Values estimated by a neural network for materials that may not exist:

With ML-r2SCAN+rVV10, we obtain for Pd (001) on top of VSi-terminated V₃Si (001) (remark: this method failed a lab check) an ideal work of separation of 5.0 J/m2.
With ML-r2SCAN+rVV10, we obtain for Cd₄TeSe₃ (Pmn2₁) an average lattice thermal conductivity κ_L at 300 K without isotope scattering (Boltzmann transport equation, r2SCAN) of 3 W/(m·K).